Predictions of a model fitted to DFT for possibly hypothetical materials:

Calculations on rhombohedral HfTa2NbV2Cu2 (R3) with ML-r²SCAN yield a R at λ = 633 nm of 60.3 %.
Calculations on orthorhombic La4Hf9Be6C17 (Pbam) with ML-r²SCAN yield a R at λ = 633 nm of 39.5 %.
Calculations on Ba2Cu3In6 (P-62m) with ML-r²SCAN yield a R at λ = 633 nm of 60.1 %.
Calculations on orthorhombic PaHfC2 (Pnma) with ML-r²SCAN yield a R at λ = 633 nm of 40.6 %.
Calculations on Au2TiTe6 (P-3m1) with ML-r²SCAN yield a R at λ = 633 nm of 61.6 %.
Calculations on hexagonal SmZnTl (P63/mmc) with ML-r²SCAN yield a R at λ = 633 nm of 50.4 %.
With ML-r²SCAN, we obtain for tetragonal ZrRuRhSb (I-4m2) a R at λ = 633 nm of 52.5 %.
With ML-r²SCAN, we obtain for tetragonal NpAsTe (P4/nmm) a R at λ = 633 nm of 40.9 %.
With ML-r²SCAN, we obtain for ScY2Ga (P4/mmm) a R at λ = 633 nm of 55.8 %.
With ML-r²SCAN, we obtain for tetragonal ReScCo2 (P4/mmm) a R at λ = 633 nm of 53.0 %.
Calculations on Mn2Co2IrGeS2 (P-4m2) with ML-r²SCAN yield a R at λ = 633 nm of 47.6 %.
Calculations on Ba4Zn3B3Pd5Au (R-3m) with ML-r²SCAN yield a R at λ = 633 nm of 49.3 %.